Properties predicted by machine learning for possibly hypothetical materials:

AlBaNaY₂ (No. 123) by ML-r²SCAN => square root of the mean-square Fermi velocity 2.76 ×10⁵ m/s
Sr8Pt3S (R-3m) by ML-r2SCAN+rVV10 => formation energy E_f calculated with spin–orbit coupling (SOC) -0.83 eV atom⁻¹
NiGeSi2O7 (P1) by ML-r2SCAN+U => net magnetization 0.010 T
In₂P₃S₁₂Tl (No. 5) by ML-r2SCAN+rVV10 => me* along c 1.18 m_e
Cu₁₀LaNi₂ (No. 69) by ML-r²SCAN => average interband ε₂ between 800 and 2500 nm 49.9
AsCs₂PPb₂ (No. 156) by ML-r2SCAN shifted to the HSE06 gap with spin–orbit coupling => E_onset (direct absorption, α = 1/μm) 0.66 eV
AgCr₃Ga₂S₈ (No. 160) by ML-r2SCAN shifted to the HSE06 gap => refractive index nc at 589 nm 3.32
B₁₀CoNd₂ (No. 55) by ML-r²SCAN => density of electronic states at εF 0.176 per eV per atom
RhScTi₃ (No. 107) by ML-r²SCAN => stiffness matrix element C11 183 GPa
F₄Ge (No. 14), point defect S_{F}, in the growth limit that most favours this defect by ML-r2SCAN with HSE06 band edges (remark: further charges may be stable) => defect formation energy ΔHD,q (q = +2, EF = EV) -3.71 eV
KNb2PS10 (Pc), at 300 K by ML-r²SCAN => volumetric heat capacity at constant volume 1.48 MJ/(m³ K)
MgTeF6 (Fm-3m) by ML-r²SCAN => elastic anisotropy index Aᵁ 3.3
CrO₆PoTe (No. 163) by ML-r²SCAN => magnetic moment 0.001 μB/atom
Ca₅Co₄Mg (No. 123) by ML-r²SCAN => DOS at the Fermi level 0.561 per eV per atom
VPd6Au (P4/mmm) by ML-r²SCAN => magnetic moment 0.000 μB/atom
LuSeAt (Pmmn) by ML-r2SCAN+rVV10 => splitting of the top two valence bands 0.064 eV